Surrogate-model predictions

compound & space group & system & theory & result \\
\hline
zinc blende indium monophosphide & - & N_{i} diffusion, triply negative & surrogate HSE06 hybrid DFT & migration barrier 1.65 eV \\
polar orthorhombic hafnium dioxide & - & N_{i} diffusion, singly negative & ML-estimated HSE06 hybrid DFT & migration barrier 1.03 eV \\
ordered Hf0.5Zr0.5O2 & Pc & Cd_{Zr}-As_{O}, ordered alloy structure & ML-HSE06 hybrid DFT & pair binding energy (As_{O}^••• + Cd_{Zr}′′ -> (As_{O}-Cd_{Zr})^•, energy cost of separating the pair) 2.21 eV \\
monoclinic ZrO2 & P21/c & Ca on Zr's site next to In on Zr's site & estimated HSE06 hybrid DFT & pair binding energy (Fermi level at the conduction band minimum, energy cost of separating the pair) -0.27 eV \\